Machine-learning estimates, not calculations

Calculations on Mo migration by the interstitial mechanism in HfSiO4 [I41/amd] (zircon-type, charge +3) with ML-predicted DFT (r2SCAN) yield a migration barrier of 0.99 eV.
Calculations on a beryllium dopant on a zirconium site complexed with a carbon dopant on an oxygen site (Be_{Zr}–C_{O}) in m-zirconia with surrogate hybrid DFT (HSE06) yield a binding energy of the complex (neutral defects, isolated defects minus complex) of 6.09 eV.
Calculations on a silver dopant on a carbon site complexed with a molybdenum dopant on a silicon site (Ag_{C}–Mo_{Si}) in 4H-silicon carbide with ML-predicted hybrid DFT (HSE06) yield a binding energy of the complex ((Ag_{C}–Mo_{Si})^{2-} from Ag_{C}^{2-} + Mo_{Si}^{0}, isolated defects minus complex) of 1.85 eV.
With ML-estimated hybrid DFT (HSE06), we obtain for an arsenic dopant on a hafnium site complexed with a silicon dopant on a hafnium site (As_{Hf}–Si_{Hf}) in ferroelectric orthorhombic hafnium oxide a binding energy of the complex ((As_{Hf}–Si_{Hf})^{2+} from As_{Hf}^{1+} + Si_{Hf}^{1+}, isolated defects minus complex) of 0.57 eV.
With ML-predicted hybrid DFT (HSE06), we obtain for a manganese dopant on an aluminum site complexed with a vacant nitrogen site (Mn_{Al}–Va_{N}) in wurtzite aluminum nitride [P63mc] a binding energy of the complex ((Mn_{Al}–Va_{N})^{1-} from Mn_{Al}^{1-} + Va_{N}^{0}, isolated defects minus complex) of 1.42 eV.
With estimated hybrid DFT (HSE06), we obtain for a vacant oxygen site complexed with a chromium interstitial (Va_{O}–Cr_{i}) in low quartz (silica) a binding energy of the complex (p-type limit, EF = Ev, isolated defects minus complex) of -2.39 eV.
With ML-estimated hybrid DFT (HSE06), we obtain for substitutional calcium complexed with an oxygen interstitial (Ca_{Si}–O_{i}) in diamond cubic silicon [Fd-3m] a binding energy of the complex (neutral defects, isolated defects minus complex) of 1.16 eV.
Calculations on Zr_{i} diffusion in orthorhombic disilicon dinitride oxide (net charge 0) with surrogate DFT (r2SCAN) yield a migration barrier of 0.99 eV.
Calculations on a molybdenum dopant on a gallium site complexed with a sulfur dopant on an arsenic site (Mo_{Ga}–S_{As}) in cubic gallium arsenide with ML-hybrid DFT (HSE06) (remark: shallow levels aren't counted) yield a (2+/1+) double donor level above the valence band of 0.34 eV.
With ML-predicted hybrid DFT (HSE06), we obtain for Zn_{i} diffusion in cuprite cuprous oxide (doubly positive) a migration barrier of 0.37 eV.
Calculations on gallium-vacancy-assisted migration of gallium-site lutetium in wurtzite gallium nitride (triply negative) with surrogate hybrid DFT (HSE06) yield a migration barrier of 2.53 eV.
With surrogate hybrid DFT (HSE06), we obtain for Fe on W's site next to interstitial Na in 2H-WS2 [P63/mmc] a binding energy of the complex ((Fe_{W}–Na_{i})^{1-} from Fe_{W}^{2-} + Na_{i}^{1+}, isolated defects minus complex) of 1.03 eV.
Calculations on Nb on Zn's site next to interstitial H in zinc-blende ZnSe [F-43m] with ML-estimated hybrid DFT (HSE06) yield a binding energy of the complex (neutral defects, isolated defects minus complex) of 1.73 eV.
With ML-hybrid DFT (HSE06), we obtain for a carbon dopant on an oxygen site complexed with the oxygen self-interstitial (C_{O}–O_{i}) in β-gallium oxide (remark: shallow levels aren't counted) a (2+/0) transition level above the valence band of 3.04 eV.
Calculations on a sodium dopant on a boron site complexed with a niobium dopant on a boron site (Na_{B}–Nb_{B}) in boron nitride [F-43m] with surrogate hybrid DFT (HSE06) (remark: shallow levels aren't counted) yield a (1+/0) donor level above the valence band of 1.06 eV.
Calculations on substitutional calcium complexed with a hydrogen interstitial (Ca_{Ge}–H_{i}) in diamond-cubic germanium [Fd-3m] with ML-estimated hybrid DFT (HSE06) yield a binding energy of the complex (neutral defects, isolated defects minus complex) of 1.43 eV.